Surrogate-model predictions

ML-HSE06 gives I on O's site next to Sc on Hf's site in monoclinic HfO2 [P21/c] a binding energy E_b for neutral defects (energy cost of separating the pair) of 5.47 eV.
estimated HSE06 predicts that an Ag dopant on a C site next to Na in an interstitial position in 3C-SiC [#216] has a binding energy E_b for Fermi energy at the valence band edge (energy cost of separating the pair) of -0.13 eV.
ML-estimated HSE06 gives a Fe dopant on an Al site next to an Y dopant on an Al site in wurtzite AlN [#186] a binding energy E_b for (Fe_Al-Y_Al) (q = 0) from Fe_Al (q = 0) + Y_Al (q = 0) (energy cost of separating the pair) of 0.09 eV.
ML-HSE06 gives a Ca dopant on a Ga site next to a Sr dopant on a Ga site in monoclinic Ga2O3 a binding energy E_b for neutral defects (energy cost of separating the pair) of 0.54 eV.
estimated HSE06 predicts that Cr in an interstitial position next to Li in an interstitial position in c-Si has a binding energy E_b for (Cr_i-Li_i) (q = +2) from Cr_i (q = +1) + Li_i (q = +1) (energy cost of separating the pair) of -0.17 eV.
ML-estimated HSE06 predicts that a Ta dopant on a Zr site next to Na in an interstitial position in m-ZrO2 has a binding energy E_b for (Ta_Zr-Na_i) (q = +1) from Ta_Zr (q = 0) + Na_i (q = +1) (energy cost of separating the pair) of 0.15 eV.
ML-predicted HSE06 gives a P dopant on a N site next to a W dopant on a Ga site in wurtzite GaN a binding energy E_b for (P_N-W_Ga) (q = +3) from P_N (q = 0) + W_Ga (q = +3) (energy cost of separating the pair) of 0.23 eV.
ML-HSE06 predicts that a C dopant on an Al site next to Cu in an interstitial position in corundum (Al2O3) has a binding energy E_b for (C_Al-Cu_i) (q = -2) from C_Al (q = -3) + Cu_i (q = +1) (energy cost of separating the pair) of 4.01 eV.